Surrogate-model predictions

compound	theory	remark	work of separation [J/m²]
tetragonal copper indium diselenide (101) on top of monoclinic tantalum pentoxide (110)	surrogate r²SCAN+rVV10	-	0.67
tetragonal PrSF(001) on top of orthorhombic La₂TiO₅(100)	surrogate r²SCAN+rVV10	-	1.31
R-3m Y2C(0001) on Fm-3m Co2MnSn(111)	surrogate r²SCAN+rVV10	-	3.57
cubic TiRu(110) on top of orthorhombic iron carbide (010)	surrogate r²SCAN+rVV10	-	4.35
scheelite-type CaZnF₄(001) on top of rhombohedral gallium oxide (011̄2)	surrogate r²SCAN+rVV10	-	1.88
hexagonal titanium monoselenide (101̄0) on top of rhombohedral PtTe(0001)	surrogate r²SCAN+rVV10	-	0.49
trigonal dititanium oxide (0001) on top of trigonal Ni₂In₃(0001)	surrogate r²SCAN+rVV10	-	3.17
indium monoselenide (0001) [P6̄m2] on top of cubic rubidium hexachloroplatinate (111)	surrogate r²SCAN+rVV10	-	0.23
tetragonal ditungsten boride (001) on top of orthorhombic Pd₃Te₂(010)	surrogate r²SCAN+rVV10	-	3.86
tetragonal tin(110) on top of tetragonal lead titanate (210)	surrogate r²SCAN+rVV10	this method failed a lab check: work of separation	0.87
CuZn(110) on WO3(001) (monoclinic tungsten trioxide structure)	surrogate r²SCAN+rVV10	this method failed a lab check: a work of adhesion's change between two substrates	0.76
orthorhombic trinickel boride (010) on top of hexagonal carbon(0001)	surrogate r²SCAN+rVV10	-	1.36
hexagonal tungsten carbide (101̄0) on top of tetragonal copper gallium diselenide (110)	surrogate r²SCAN+rVV10	this method failed a lab check: work of separation	1.11
Ta(110) on B-ended Ta2B(001) (CuAl2 structure)	surrogate r²SCAN+rVV10	this method has passed no lab check, and failed one on pairs that react	5.44
tetragonal titanium trialuminide (112) on top of orthorhombic scandium monogermanide (111)	surrogate r²SCAN+rVV10	-	2.26
orthorhombic CsS(101) on top of orthorhombic AlGaN₂(100) [wurtzite (11-20)]	surrogate r²SCAN+rVV10	-	0.44
orthorhombic MgTe₂O₅(110) on top of cubic germanium telluride (110)	surrogate r²SCAN+rVV10	-	0.39
rhodium(001) coating on molybdenum diboride (101̄4)	surrogate r²SCAN+rVV10	this method has passed no lab check, and failed one on pairs that react	4.49
cubic potassium tantalate (110) on top of hexagonal copper scandium oxide (112̄0)	surrogate r²SCAN+rVV10	-	1.32
lead(001) coating on molybdenum mononitride (101̄0)	surrogate r²SCAN+rVV10	this method has passed no lab check, and failed one on pairs that react	0.96
tetragonal SrGa₄(101) on top of monoclinic zinc tungstate (110)	surrogate r²SCAN+rVV10	this method failed a lab check: work of separation	1.87
fcc copper(100) on top of tetragonal silver aluminum sulfide (110)	surrogate r²SCAN+rVV10	this method failed a lab check: work of separation	1.31
F-43m AlP(111)B on F-43m AlAs(111)A	surrogate r²SCAN+rVV10	-	2.83
rock-salt lanthanum bismuthide (100) on top of rock-salt holmium monosulfide (100)	surrogate r²SCAN+rVV10	-	0.88
P4/mmm TiAlN2(110) [rock salt (100)] on Cmce Ga(111)	surrogate r²SCAN+rVV10	-	1.19
cubic PtSn₂(111) on top of L12 ScRh₃(111)	surrogate r²SCAN+rVV10	-	2.65
hexagonal LaGa₂(0001) on top of L12 CuAu₃(111)	surrogate r²SCAN+rVV10	-	2.71
P4/mmm CoPt(001) on Pnnm PtO2(100)	surrogate r²SCAN+rVV10	this method failed a lab check: work of separation	3.75
tetragonal CoPt(001) on top of orthorhombic yttrium monosilicide (111)	surrogate r²SCAN+rVV10	-	3.55
cubic YMg(100) on top of monoclinic tantalum ditelluride (201̄)	surrogate r²SCAN+rVV10	-	1.86
Pm-3n Nb3Ge(111) on Cmcm FeAl6(001)	surrogate r²SCAN+rVV10	-	3.87
I4/mmm TaNi2(110) on R-3m Bi(0001)	surrogate r²SCAN+rVV10	-	1.53